Learned estimates of DFT results for materials that may not exist (not first-principles results).

ML-r²SCAN predicts that Fe54Co27Zr11P8 glass (remark: a learned potential made the glass) has a density of 7.59 g/cm3.